Surrogate-model predictions

Q: What does estimated r2SCAN+rVV10 give for Fm-3m HfN(100) on R-3m CdCl2(0001) (remark: this method failed a lab check: work of separation)?
A: The work of separation is 0.8 J/m².

Q: What does estimated r2SCAN+rVV10 give for Ta₂Si(101) on a cubic TaN(100) substrate?
A: The work of separation is 3.6 J/m².